Properties predicted by machine learning for possibly hypothetical materials:

Compound, Functional, Remark, Ideal work of separation [J m-2]
film of CuAu(101) on Sr2TiO4(001) (K2NiF4 type), ML-r2SCAN+rVV10, this method failed a lab check, 0.92
film of Ce(111) on LiGaO2(100) (β-NaFeO2 type), ML-r2SCAN+rVV10, this method failed a lab check, 2.72